Q: What does ML-r²SCAN+rVV10, quasi-harmonic to first order give for K2LiAlN2 (Ibam)?
A: The r2SCAN-calculated average linear thermal expansivity at T = 300 K is 19.0 ppm/°C.

Task: estimate the ML-DFT-r2SCAN result for crystalline MoZr on a ZrO2 substrate (remark: a learned potential made the glass; this method failed a lab check).
Answer: Φm,eff 3.62 eV

Task: estimate the ML model of a dielectric-dependent hybrid + SOC result for the interface of β-AlInxGa1−xO3 (x = 0.5) with β-AlxIn1−xGaO3 (x = 0.5), (001) orientation, at the in-plane lattice constant of β-Ga2O3 (remark: this method failed a lab check).
Answer: ΔEv (first layer relative to the second layer) -0.21 eV

Task: estimate the ML-DFT-r2SCAN result for amorphous SiO2/HfO2 with an oxide layer of 50% Lu and 50% Pm (remark: a learned potential made the glass; this method failed a lab check; the HfO2 is largely crystalline).
Answer: Vth change -0.399 V

Task: estimate the ML-r²SCAN and HSE06 result for Sr2Ca2EuCo3O10 (Cm).
Answer: ion-clamped dielectric constant 4.70

Task: estimate the ML-DFT-r2SCAN result for a (10-1)-oriented surface of Gd3IrTe2 (P2_1/m).
Answer: work function φ 3.41 eV

Q: What does ML-HSE06 on a learned potential's paths give for Mg diffusion via vacancies in MgV2O6 (C2/m) (ion charge: 2, path: the easiest)?
A: The migration barrier Em is 0.97 eV.

Q: What does ML-DFT-r2SCAN give for Zr3VBeB7 (Amm2)?
A: The compression modulus is 235 GPa.

Task: estimate the ML-DFT-r2SCAN result for Y12MgMnSn4S28 (R3m) (at T = 300 K).
Answer: lattice thermal conductivity κl in the absence of isotopic disorder 2.45 W/m-K

Task: estimate the ML-DFT-HSE06 result for Ba2Ca2Ta8Cr3PbO31 (P31m).
Answer: estimated energy gap 2.34 eV

Task: estimate the ML-r²SCAN+rVV10 with HSE06 band edges result for monolayer MoSe2 on CuZn(110) (remark: this method failed a lab check).
Answer: Schottky barrier height for electrons 0.58 eV

Task: estimate the ML-r²SCAN with HSE06 band edges result for AlGaN2 (000-1) contacted by Mo3P (remark: this method failed a lab check).
Answer: Schottky barrier height for electrons 1.68 eV

Q: What does an ML model of a learned potential give for amorphous (SiO2)0.606(HfO2)0.33(Sc2O3)0.064?
A: The mass per unit volume is 3.66 g cm⁻³.

Task: estimate the ML-DD-RSH-CAM result for a F-site vacancy in CuSnF6 (P-1) (remark: further charges may be stable).
Answer: (0/-1) acceptor level above the valence band 7.07 eV

Q: What does ML-DFT-HSE06 give for As on the In site in Ca3In2As4 (C2/c) (remark: further charges may be stable)?
A: The (+1/0) donor level above the valence band is 0.24 eV.

Q: What does ML-r²SCAN+rVV10 on a learned potential's paths give for F_i diffusion in NbH32C42NF2 (P-1) (ion charge: -1, path: the easiest)?
A: The migration barrier Em is 0.79 eV.

Q: What does ML-r²SCAN+rVV10 give for amorphous Al0.64Hf0.36O1.16N0.347 (remark: a learned potential made the glass)?
A: The Young's modulus is 166 GPa.

Task: estimate the ML-DFT-r2SCAN result for amorphous Si0.38Sc0.36Al0.17La0.09O1.01N0.454 (remark: a learned potential made the glass).
Answer: ΔE_form -2.68 eV atom⁻¹

Task: estimate the ML-r²SCAN+U result for ScFe2VO6 (R3) (at T = 300 K).
Answer: lattice thermal conductivity κl in the absence of isotopic disorder 8.3 W/m-K

Q: What does ML-DFT-r2SCAN give for a (011)-oriented surface of Y2TiN (Immm)?
A: The work function φ is 3.12 eV.

Q: What does ML-DFT-r2SCAN give for the (100) surface of Nb3VO6(SO4)4 (P-1)?
A: The surface energy per unit area is 0.30 J/m².

Task: estimate the ML-DFT-HSE06 result for P on the La site in LaPO4 (P3m1) (remark: further charges may be stable).
Answer: (+1/0) donor level above the valence band 1.71 eV

Task: estimate the ML-BEEF-vdW, on RPBE's structures result for a (001)-oriented surface of Ti7Rh10Pd3 (Cm).
Answer: BEEF-vdW oxygen adsorption energy E_ads -0.61 eV

Q: What does ML-r²SCANh give for AcSb5O12 (R-3m) (remark: without LO-TO splitting)?
A: The top zone-centre optical mode is 811 cm⁻¹.

Task: estimate the ML-r²SCAN and r²SCAN+rVV10 result for Ra2SrB2Te6 (C2/m).
Answer: low-frequency dielectric constant 11.3

Task: estimate the ML-DFT-HSE06 result for a Ca-site vacancy in CaAs2Se4 (R-3m) (remark: further charges may be stable).
Answer: (0/-1) acceptor level above the valence band 0.06 eV

Q: What does ML-DFT-r2SCAN give for YAgSeTe (Cmm2)?
A: The electron effective mass is 0.52 mₑ.

Task: estimate the ML-r²SCAN+rVV10 with HSE06 band edges result for a P4/mmm CoPt (001)/R-3 MnTiO3 (01-12) Schottky contact (remark: this method failed a lab check).
Answer: Schottky barrier height for electrons 1.24 eV

Task: estimate the ML-DFT-r2SCAN result for NaGdTaNbO7 (Imma).
Answer: G 101 GPa

Task: estimate the ML-r²SCAN+rVV10 result for amorphous (TiO2)0.566(La2O3)0.205(ZrO2)0.229 (remark: a learned potential made the glass).
Answer: density (d) 5.17 g cm⁻³

Task: estimate the ML-DFT-r2SCAN result for amorphous (Ta2O5)0.52(GeO2)0.346(Nb2O5)0.055(TiO2)0.079 (remark: a learned potential made the glass).
Answer: static relative permittivity 15.7

Q: What does ML-DFT-HSE06 give for HfZr3Mo8O32 (Ccc2)?
A: The estimated energy gap is 4.38 eV.